Approximate values from a learned model for known or invented materials (not calculations)

With ML-HSE06, we obtain for amorphous Si49Rh44Ta7 oxide (remark: a learned potential made the glass) a predicted band gap (tail states included) of 4.27 eV.
With ML-r²SCAN+rVV10, we obtain for triclinic C5H5AuClNO in P-1 an average electron effective mass of 3.3 m0.
With ML-r²SCANh, we obtain for triclinic Ag2MgSiSe2S2 in P-1 (remark: without LO-TO splitting) a highest Γ-point phonon frequency of 503 1/cm.
Calculations on triclinic RbAg3Mg2 in P1 with ML-r²SCAN yield a predicted band gap of 0.00 eV.
Calculations on a two-layer Ca3Cu2O4Br2 slab with ML-r²SCAN+rVV10 (remark: this method failed a lab check) yield an interfacial work of separation of 0.301 J/m2.
With ML-r²SCAN with HSE06 band edges, we obtain for a Ti2AlC/CdTe(001) stack (remark: this method failed a lab check) an n-type SBH of 0.32 eV.
With ML-r²SCAN+rVV10, we obtain for amorphous HfO2-Al2O3-Nb2O5 (molar ratio 77.3:12.9:9.8) (remark: a learned potential made the glass) a mass density of 7.62 g/cm^3.
With ML-r²SCAN, we obtain for LaAl(BO3)2 in P21/m a ΔHf of -3.13 eV/atom.
With ML-r²SCAN, we obtain for tetragonal Bi2SnAg7 in P4mm a K0 of 72 GPa.
With ML-r²SCAN with HSE06's shift, we obtain for amorphous B2O3-Al2O3-In2O3-BaO (molar ratio 56.6:21.7:10.4:11.3) (remark: a learned potential made the glass; this method failed a lab check) a predicted Tauc optical gap of 5.42 eV.
With ML-r²SCAN+rVV10, we obtain for the (130) surface of orthorhombic MoGaMn2 in Cmcm a surface energy per unit area of 2.12 J/m2.
Calculations on Fm-3m TaC(100) on Pbca PdSe2(001) with ML-r²SCAN+rVV10 with HSE06 band edges (remark: this method failed a lab check) yield an n-type SBH of 0.24 eV.